Approximate values from a learned model for possibly hypothetical materials (not first-principles results).

| Crystal | Symmetry | System | Theory | Migration barrier [eV] |
|---|---|---|---|---|
| CrMnS₆Sr₂ | C2/m | V_Sr migration, ion charge: 2, path: the easiest | ML-HSE06 on a learned potential's paths | 1.2 |
| LaHfO₂N (lanthanum hafnium oxynitride) | Pnma | O diffusing interstitially, path: the easiest | ML-r2SCAN+U on a learned potential's paths | 0.7 |
| MgCN₂ (magnesium cyanamide) | I4̄2d | Mg diffusing interstitially, ion charge: 2, path: the easiest | ML-r2SCAN on a learned potential's paths | 0.3 |
| BaC₂Ni | P4/mmm | V_Ba migration, path: the easiest | ML-r2SCAN on a learned potential's paths | 0.9 |
| Ca2SrWO6 | P21/c | Sr migration by the vacancy mechanism, charge: 2, path: the easiest | ML-HSE06 on a learned potential's paths | 1.7 |
| Rb2SbB3O8 | P21/c | B migration by the vacancy mechanism, charge: 1, path: the easiest | ML-r2SCAN on a learned potential's paths | 1.6 |
| tetragonal magnesium orthotitanate | - | Mg diffusing interstitially, ion charge: 2, path: the easiest | ML-r2SCAN on a learned potential's paths | 0.2 |
| BaSe₄SnZn | Cc | V_Sn migration, ion charge: 1, path: the easiest | ML-HSE06 on a learned potential's paths | 1.0 |
| BaCuTe₃Y | Cmcm | V_Cu migration, ion charge: 1, path: the easiest | ML-r2SCAN+rVV10 on a learned potential's paths | 1.4 |
| LiMgSSi | R3̄m | V_Si migration, ion charge: 1, path: the easiest | ML-r2SCAN on a learned potential's paths | 1.1 |
| BeCoNbO₉Sr₄ | Fm3̄m | V_O migration, ion charge: -2, path: the easiest | ML-HSE06 on a learned potential's paths | 1.0 |
| PtS₂Zn | P2/m | S diffusing interstitially, path: the easiest | ML-HSE06 on a learned potential's paths | 0.8 |
| Y4Sn2Se5 | Immm | Se migration by the vacancy mechanism, path: the easiest | ML-r2SCAN on a learned potential's paths | 1.5 |
| Mo₂O₁₁Si₃Zr | Pccn | Zr diffusing interstitially, ion charge: 2, path: the easiest | ML-HSE06 on a learned potential's paths | 2.0 |
| BaO₁₂Pb₄Sr₃ | P4/mmm | V_Ba migration, ion charge: 2, path: the easiest | ML-HSE06 on a learned potential's paths | 3.4 |
| Ba₃Br₄Cl₂ | P1 | V_Cl migration, ion charge: 1, path: the easiest | ML-HSE06 on a learned potential's paths | 0.6 |
| Mg₃N | Pm3̄m | Mg diffusing interstitially, ion charge: 1, path: the easiest | ML-HSE06 on a learned potential's paths | 0.3 |
| GeS (germanium monosulfide) | P4₂/m | V_Ge migration, ion charge: 2, path: the easiest | ML-r2SCAN on a learned potential's paths | 0.6 |
| FeSi₂ (iron disilicide) | P6₂22 | V_Si migration, path: the easiest | ML-HSE06 on a learned potential's paths | 0.5 |
| I₆PoRb₂ | I4/m | I diffusing interstitially, ion charge: 1, path: the easiest | ML-r2SCAN+rVV10 on a learned potential's paths | 0.4 |
| LiNb₃O₈ (lithium triniobate) | C2/c | Li diffusing interstitially, ion charge: 1, path: the easiest | ML-r2SCAN on a learned potential's paths | 0.6 |
| Ca₃Fe₈O₂₄Sr₉ | Cc | V_Sr migration, ion charge: 2, path: the easiest | ML-HSE06 on a learned potential's paths | 1.4 |
| AlSeSi | R3̄m | Se diffusing interstitially, path: the easiest | ML-r2SCAN on a learned potential's paths | 0.6 |
| BaSr2Ag4 | Immm | Ag migration by the vacancy mechanism, path: the easiest | ML-r2SCAN on a learned potential's paths | 0.6 |